## GaAcN2 (space group P21/c)
ML-HSE results
static dielectric constant ε0: 28.9

## ScInTeSe2 (space group Cmcm)
ML-r²SCAN results
static dielectric constant ε0: 21.1